Ni3Ba on amorphous ZrO2 was studied in ML-r2SCAN meta-GGA (remark: a learned potential made the glass; this method failed a lab check), where its effective work function of the metal on the dielectric equals 3.60 eV.

CaNi7P16O48 [P2/m] was studied in ML-r²SCAN+U, where its rigidity modulus equals 49 GPa.

The (100) surface plane of LaO [Fm-3m] was studied in ML-r²SCAN+rVV10, where its work function Φ equals 2.32 eV.

Within ML-r2SCAN meta-GGA, Zr2TiPt4Sb4 [I-42m] is found to have a high-frequency dielectric constant ε∞ (r2SCAN) of 16.7.

Zn migration by the interstitial mechanism in Zn2SbN3 [Imm2] (charge: 3, path: the easiest) was studied in ML-HSE06 on a learned potential's paths, where its migration energy equals 0.61 eV.

Within ML-r²SCAN+U+rVV10, the (111) surface plane of Ba2CdIrO6 [Fm-3m] is found to have a γ_surf of 1.25 J/m2.

Within ML-r²SCAN+rVV10 with HSE06 band edges, the Ru(0001)/LaAlO3(10−14) interface is found to have an n-type SBH of 1.75 eV.

C2H12N6O8W2Zn [I-42d] was studied in ML-r²SCAN+rVV10, where its electron effective mass equals 7.1 mₑ.

Ti5Al2Ga3S10 [R-3m] was studied in ML-r2SCAN meta-GGA, where its rigidity modulus equals 30.9 GPa.

La_Ba in BaTi2O5 [Pnma] (in the growth that favours it most) was studied in ML-r²SCAN with HSE06 band edges (remark: further charges may be stable), where its defect formation energy at mid-gap equals -1.42 eV.

Within ML-r2SCAN meta-GGA, Ti2Ni2Rh2GaAl [Cmce] is found to have a plasma energy of 2.11 eV.

Si0.28125Ge0.71875/GaAs0.5625Sb0.4375 on GaSb(001) was studied in ML-HSE06+SOC (remark: this method failed a lab check), where its valence band offset (Si0.28125Ge0.71875 relative to GaAs0.5625Sb0.4375) equals 0.20 eV.

Within ML-HSE06 hybrid DFT, Ho_Ga in Ga3AlO6 [R-3] (remark: further charges may be stable; 4f levels left out) is found to have a (+1/0) charge transition level above the VBM of 0.71 eV.

Within ML-r²SCAN and r²SCAN+rVV10, Sn6H3KN2O4 [Cc] is found to have an ε(0) of 10.2.

Within ML-r²SCAN+U+rVV10, Ge2RhI6 [C2/m] is found to have a hole effective mass mh* of 1.31 mₑ.

Within ML-r2SCAN meta-GGA, the (21-1) surface plane of Zr4NbP4 [P2/m] is found to have a γ_surf of 1.35 J/m2.